Estimates from a network trained on simulations for materials that may not exist:

When the junction between In₀.₁₈₇₅Al₀.₅Ga₀.₃₁₂₅As₀.₄₃₇₅Sb₀.₅₆₂₅ and zinc telluride, coherently strained to (001)-oriented ZnTe is calculated with ML-HSE06 + SOC (remark: this method failed a lab check), the band offset CBM(ZnTe) − CBM(In₀.₁₈₇₅Al₀.₅Ga₀.₃₁₂₅As₀.₄₃₇₅Sb₀.₅₆₂₅) is 0.56 eV.

We ran ML-r²SCAN and r²SCAN+rVV10 on RbAuCl3 in I4/mmm and found that its total (electronic + ionic) dielectric constant is 15.4.

When a molybdenum ditelluride (0001) [P6₃/mmc]/strontium zirconate (101) [Pnma] junction, coincidence cell 2 is calculated with ML-r²SCAN+rVV10 with HSE06 band edges, the band offset VBM(MoTe₂) − VBM(SrZrO₃) is 1.61 eV.

When Y₆Tl₂SeO₁₅ in C2/c, no. 15 is calculated with ML-r2SCAN, the electron effective mass is 0.67 m_e.

When PbTi₃S₇ in Cm, no. 8 is calculated with ML-HSE06, the total (electronic + ionic) dielectric constant is 65.2.

We ran ML-r2SCAN on the (121) surface of NbCoTe in Imma and found that its work function Φ is 4.14 eV.

We ran ML-r²SCAN+rVV10 on Y₄HgTe₃ in Cmmm, no. 65 and found that its modulus of rigidity is 33.5 GPa.

We ran ML-r2SCAN on neutral V_Ag in Ag₂CrAlO₄ in P3̄m1, no. 164 (Ag-rich limit) and found that its formation enthalpy is 1.13 eV.

When Ba₂ZnGa₁₂P₁₂Se₃ in Pmn2₁, no. 31 is calculated with ML-r2SCAN, the compression modulus is 70 GPa.

We ran ML-r2SCAN on neutral V_Ni in TaFeNi₂ in P4/mmm, no. 123 (Ni-rich limit) and found that its formation enthalpy is 2.24 eV.

When Mg₂₅Ga₄Sn₃IrPd₁₀ in Pm, no. 6 is calculated with ML-r2SCAN, the estimated bandgap energy is 0.00 eV.

When KF·2H₂O in Pmc2₁, no. 26 is calculated with ML-r²SCAN+rVV10, the electron effective mass is 0.55 m_e.

When a-(Ti₀.₇₇Si₀.₂₃)O₂ is calculated with an ML model of a learned potential, the mass per unit volume is 3.70 g/cc.

We ran ML-r²SCAN+rVV10 with HSE06 band edges on gold(111) [Fm3̄m]/sodium bromide (100) [Fm3̄m] (remark: this method failed a lab check) and found that its Φ_Bn is 2.87 eV.

When the (100) surface plane of Sr₂Ge₂In in C2/c, no. 15 is calculated with ML-r2SCAN, the work function Φ is 2.98 eV.

We ran ML-r²SCAN+rVV10 on a-Al₃₃.₉Ge₅.₁O₆₁ (remark: a learned potential made the glass) and found that its density (d) is 3.47 g/cc.